Q: What does ML-r²SCAN and r²SCAN+rVV10 give for calcium chloride in P6_3mc?
A: The lattice contribution to the static dielectric constant is 2.92.